These calculated values have been blurred a little, so none is exact.

We report the approximate r2SCAN energy relative to the main interface site (in place of As, in the third atomic layer of In0.5Ga0.5As) for substitutional Se on the As site at the In0.5Al0.5As/In0.5Ga0.5As(001) interface (1.44×10¹⁴ per cm²) as 0.02 eV.
The value we adopt for the approximate HSE06 energy relative to the main interface site (in place of N, in the interior of GaN) of substitutional P on the N site at the In0.25Ga0.75N/GaN(0001) interface (2.85×10¹⁴ per cm²) is 0.4 eV.
[approximate HSE06] The energy relative to the main interface site (as an interstitial, in the interface) for Cu (interstitial) at the boundary between the Si0.75Ge0.25 layer and the underlying Si(001) (1.69×10¹⁴ per cm²) (remark: the alloy is an ordered stand-in) is 0.0 eV.
For a system consisting of Al_Ge or Al_Si at the Si0.5Ge0.5/Si(111) interface (1.95×10¹⁴ per cm²) (remark: the alloy is an ordered stand-in), the approximate HSE06 energy relative to the main interface site (in place of Si, in the interior of Si) is 0.37 eV.
For F as an interstitial at the interface of Si0.5Ge0.5 on Ge(001) (1.55×10¹⁴ per cm²) (remark: the alloy is an ordered stand-in), the energy relative to the main interface site (as an interstitial, in the interior of Si0.5Ge0.5) at the approximate r2SCAN level of theory is 0.12 eV.
The approximate r2SCAN number for the energy relative to the main interface site (in place of In, in the third atomic layer of InP) of substitutional Si on the Ga or In site at the In0.5Ga0.5As/InP(001) heterointerface (1.43×10¹⁴ per cm²) (remark: another sort of site lies lower) is 0.00 eV.
The approximate HSE06 energy relative to the main interface site (in place of Si, in the second atomic layer of Si0.75Ge0.25) for Mg in place of Ge or Si at the interface of Si0.75Ge0.25 on Si(001) (1.69×10¹⁴ per cm²) (remark: the alloy is an ordered stand-in) is about -0.02 eV.
Approximate HSE06 | Ge on (111) Si with Be substitution for either Ge or Si at the interface (1.95×10¹⁴ per cm²) | energy relative to the main interface site (in place of Si, in the interior of Si) | 1.21 eV
The energy relative to the main interface site (in place of N, in the interior of GaN) for substitutional Se on the N site at the AlN/GaN(0001) interface (2.85×10¹⁴ per cm²), according to approximate r2SCAN, is 0.01 eV.
Approximate r2SCAN predicts the energy relative to the main interface site (in place of Ga, in the fifth atomic layer of GaN) for Fe in place of Al or Ga at the interface of Al0.25Ga0.75N on GaN(0001) (2.85×10¹⁴ per cm²) to be -0.02 eV.
Estimated energy relative to the main interface site (in place of Ge, in the second atomic layer of Si0.25Ge0.75) for Se in place of Ge or Si at the interface of Ge on Si0.25Ge0.75(001) (1.59×10¹⁴ per cm²) (remark: the alloy is an ordered stand-in) (approximate HSE06): 0.00 eV.
When O in place of As at the interface of In0.25Ga0.75As on GaAs(001) (1.56×10¹⁴ per cm²) is treated with approximate r2SCAN, the energy relative to the main interface site (in place of As, in the interior of GaAs) is 0.31 eV.
With exchange and correlation described by approximate r2SCAN, the energy relative to the main interface site (in place of Ge, in the interior of Si0.5Ge0.5) for In_Ge or In_Si at the Si0.5Ge0.5/Si(111) interface (1.95×10¹⁴ per cm²) (remark: the alloy is an ordered stand-in) is 0.03 eV.
Modelling substitutional Si on the Al or Ga site at the Al0.25Ga0.75N/GaN(0001) heterointerface (2.85×10¹⁴ per cm²) with approximate r2SCAN, one finds that the energy relative to the main interface site (in place of Ga, in the fifth atomic layer of GaN) is about 0.00 eV.
At the approximate HSE06 level, the energy relative to the main interface site (in place of Sb, in the interior of GaSb) for substitutional Bi on the Sb site at the InAs/GaSb(001) interface (1.33×10¹⁴ per cm²) is 0.00 eV.
Turning to Li (interstitial) at the boundary between the Si0.75Ge0.25 layer and the underlying Si(001) (1.69×10¹⁴ per cm²) (remark: the alloy is an ordered stand-in), the approximate r2SCAN energy relative to the main interface site (as an interstitial, in the interface) amounts to -0.06 eV.
Note on Ge on (111) Si with Ga substitution for either Ge or Si at the interface (1.95×10¹⁴ per cm²): energy relative to the main interface site (in place of Si, in the interior of Si) with approximate HSE06 is about 0.50 eV.
In the case of O as an interstitial at the interface of Si0.5Ge0.5 on Si(001) (1.69×10¹⁴ per cm²) (remark: the alloy is an ordered stand-in), the energy relative to the main interface site (as an interstitial, in the interior of Si0.5Ge0.5) from approximate HSE06 is about 0.0 eV.
